CoAg2 (Fm-3m) by ML-r2SCAN meta-GGA => product of resistivity and mean free path 11.1 ×10⁻¹⁶ Ω m²